Surrogate-model predictions for real and hypothetical materials (not calculations).

ML-r²SCAN+rVV10 with HSE06 band edges run on KNdTe2 (10-14) contacted by MoSi2 (001), lattice match 2 (remark: this method failed a lab check; 4f levels left out) finished: electron barrier = 0.7 eV
ML-r²SCAN run on CoNbN2 [P6_3mc] finished: energy of formation = -0.6 eV/atom
ML-HSE06 run on VB2O4 [C2/c], (010) facet, from the bulk band edges finished: ionization energy = 5.3 eV
ML-r²SCAN run on Y4Ge3S12 [R3c] finished: bulk modulus = 58 GPa
ML-r²SCAN+rVV10 run on PbCuScS3 [Cmcm], (100) facet, from the bulk band edges finished: ionization energy = 4.9 eV
ML-r²SCAN+rVV10 run on Sr8Ca7CrO16 [Cm] finished: shear modulus = 66 GPa
ML-r²SCAN run on Re3Ta on amorphous HfSiO4 (remark: a learned potential made the glass) finished: unrelaxed work of separation = 2.0 J/m²
ML-r²SCAN+rVV10 with HSE06 band edges run on Pd (001) in contact with SnO (001) (litharge type) finished: electron barrier = 0.0 eV
ML-r²SCAN+rVV10 run on calcium sulfate [P2_13], neutral calcium-site vacancy, Ca-rich finished: defect formation energy = 12.2 eV
ML-r²SCAN and r²SCAN+rVV10 run on K4(LaO3)2·3H2O [C2/c] finished: electronic permittivity = 2.8
ML-r²SCAN run on ordered Ga0.75Al0.25P [P-43m], temperature: 300 finished: mean lattice thermal conductivity with one isotope of each element at 300 K by the Boltzmann equation in r2SCAN = 64 W/(m K)
ML-r²SCAN run on SiO2/HfO2 (amorphous, oxide dipole layer with W/Rb = 75/25) (remark: a learned potential made the glass; this method failed a lab check; the HfO2 is largely crystalline) finished: threshold shift = -0.88 V
ML-HSEsol run on Al2H6B3Sr3P5O20 [P21] finished: energy of formation = -2.4 eV/atom
ML-r²SCAN run on SiO2/HfO2 (amorphous, oxide dipole layer with Pm/Pa = 75/25) (remark: a learned potential made the glass; this method failed a lab check; the HfO2 is largely crystalline) finished: threshold shift = -0.38 V
ML-r²SCAN+rVV10 with HSE06 band edges run on Pt(001) on LaInO3(001) (orthorhombic perovskite structure) finished: electron barrier = 2.1 eV
ML-r²SCAN run on GaP (001)/Ta interface finished: interface energy = -0.1 J/m²